junction between In0.25Ga0.75As0.4375P0.5625 and Ge0.3125Si0.6875, pseudomorphic on Al0.0625Ga0.9375As(001)
functional: ML-HSE06+SOC
remark: this method failed a lab check
conduction band step from In0.25Ga0.75As0.4375P0.5625 to Si0.6875Ge0.3125: -0.47 eV

junction between In0.25Al0.5625Ga0.1875P and AlP0.6875As0.3125, pseudomorphic on InP(001)
functional: ML-HSE06+SOC
remark: this method failed a lab check
valence band step from AlAs0.3125P0.6875 to In0.25Al0.5625Ga0.1875P: 0.05 eV

GeV2I6 [P-31m]
functional: ML-r2SCAN+rVV10, quasi-harmonic to first order
α_V/3 at room temperature (r2SCAN): 20.5 ppm/K

Y2ZnO2 [R3c]
functional: ML-DFT-HSE06
estimated band gap E_g: 0.00 eV

TaV3B4(001) surface [Pmm2]
functional: ML-DFT-PBEsol
surface energy σ: 3.74 J/m^2

lithium strontium orthophosphate [P31c]
functional: ML-DFT-r2SCAN
formation enthalpy: -2.92 eV per atom

magnesium dibromide [P42/mnm], magnesium vacancy hopping, ion charge: 2, path: the easiest
functional: ML-HSE06 on a learned potential's paths
migration energy barrier: 0.69 eV

P2SiO5 [C2/c]
functional: ML-r2SCAN+rVV10
elastic shear modulus: 19.4 GPa